ML-r²SCAN+rVV10 gives ZrS2 monolayer in contact with Ir(100) a rigid work of separation of 2.34 J/m^2.

ML-RPBE predicts that the (121) surface of Hf2Ga3 [P4/m] has an E_ads(H) from RPBE of -0.61 eV.

ML-r²SCAN+rVV10 predicts that Bi3GaAg3Sc [Pmm2, orthorhombic] has a shear elastic modulus of 19.6 GPa.

ML-r²SCAN+rVV10 predicts that the (112) surface of La4Rh3Bi8 [P-4m2] has a surface energy σ of 0.88 J/m^2.

ML-r²SCAN+U gives MoCrAcO6 [P312, trigonal] an estimated VBM–CBM gap of 1.63 eV.

ML-r²SCAN gives Ti3Mo/amorphous Al2O3 (remark: a learned potential made the glass) an unrelaxed work of adhesion of 3.70 J/m^2.

ML-r²SCAN+U gives Pb3CoZn2S6O24 [P2_1, monoclinic] a bulk modulus of 50.8 GPa.

ML-r²SCAN predicts that Ra4As2S [I-42d, tetragonal] has an estimated VBM–CBM gap of 1.35 eV.

ML-HSE06+SOC predicts that the Ga0.125Al0.875Sb–In0.3125Al0.4375Ga0.25Sb heterointerface on a (001) GaSb substrate (remark: this method failed a lab check) has a VBM of the first layer relative to the second layer of -0.30 eV.

ML-r²SCAN+D3 gives a-As4Ge24Se50Si22 (remark: a learned potential made the glass) an estimated energy gap excluding band tails of 1.68 eV.

ML-r²SCAN+rVV10 with HSE06 band edges predicts that MoSSe monolayer (S side down) in contact with Ir(100) (remark: this method failed a lab check) has an n-type SBH of 0.75 eV.

ML-HSE06+SOC gives the Ge0.65625Si0.34375–Al0.25Ga0.75As0.375P0.625 heterointerface on a (110) GaAs substrate (remark: this method failed a lab check) a VBM of the first layer relative to the second layer of 0.69 eV.

an ML model of the study of adsorption in HSE06 (starting from r²SCAN's structures) gives the (10-10) surface of Ti2MnSb3 [P63/mmc] an adsorption energy E_ads of OH calculated with the HSE06 hybrid functional of -1.60 eV.

ML-HSE gives a Li substitutional on Be in Sn2CdBeAs4 [I-4, tetragonal] (remark: further charges may be stable) an acceptor ionization energy (0/-1) of 0.02 eV.

ML-r²SCAN with HSE06 band edges gives an O self-interstitial in lanthanum oxyfluoride (LaOF) [P2_1/c, monoclinic] (in the growth that favours it most) (remark: further charges may be stable) a ΔH_f (E_F = E_VBM + E_g/2) of 0.16 eV.

ML-HSE06+SOC predicts that the Ga0.3125Al0.6875P–Ge heterointerface on a (110) Ge substrate (remark: this method failed a lab check) has a CBM of the second layer relative to the first layer of 0.09 eV.

ML-r²SCAN with HSE06 band edges gives a Si substitutional on Al in Al2Ge2O7 [C2/c, monoclinic] (remark: further charges may be stable) a charge-state transition level (+1/0) referenced to the VBM of 5.06 eV.

an ML model of a learned potential predicts that a-As12Ga22Se18Te48 has a specific mass of 5.12 g/cm^3.

ML-r²SCAN+rVV10 predicts that a (11-24) slab of trigonal chromium(III) sulfide has an ionization energy of 5.71 eV.

ML-r²SCAN+D3 gives a-As16S10Te74 (remark: a learned potential made the glass) an estimated energy gap excluding band tails of 0.94 eV.

ML-r²SCAN+rVV10 gives the ZrC(110)–La(111) interface (remark: this method failed a lab check) a W_sep of 3.58 J/m^2.

ML-r²SCAN gives a (11-2) slab of Cr3MnY4Ge16 [C2/m, monoclinic] a DFT-r2SCAN adsorption energy of atomic hydrogen of -0.22 eV.

ML-r²SCAN predicts that a-Se64Si28Te8 (remark: a learned potential made the glass) has an ε_s of 6.43.

ML-r²SCAN gives ZnLi2GeSe4 [I-4, tetragonal] (at 300 K) a lattice thermal conductivity κ_pure of isotopically pure material of 6.8 W/mK.

ML-r²SCAN gives Pd9Ru7 [I4/mmm, tetragonal] an average linear thermal expansion coefficient at 300 K of 9.9 ppm/°C.

ML-r²SCAN gives the (11-20) surface of Hf2Pd7Pt6 [P63/mcm] a surface energy σ of 1.81 J/m^2.

ML-r²SCAN gives crystalline CdTa/amorphous Al2O3 (remark: a learned potential made the glass) an unrelaxed work of adhesion of 1.97 J/m^2.

ML-DD-RSH-CAM predicts that an O vacancy in YTmO3 [Pnma, orthorhombic] (remark: further charges may be stable; 4f levels left out) has an acceptor ionization energy (0/-1) of 6.43 eV.

an ML model of a learned potential gives a-Ga15Se58Te27 a specific mass of 4.86 g/cm^3.

ML-r²SCAN+rVV10 with HSE06 band edges predicts that R-3m Bi(0001) on P63/mmc K3As(10-10) (remark: this method failed a lab check) has an n-type SBH of 0.17 eV.

ML-r²SCAN+U and HSE06 predicts that TiAl2Cl8 [C2/c, monoclinic] has a high-frequency dielectric constant of 2.65.

ML-r²SCAN+rVV10 with HSE06 band edges gives the tetragonal CuBSe2(101)/hexagonal ZnO(11-20) heterojunction a VBM of the film relative to the substrate of 1.83 eV.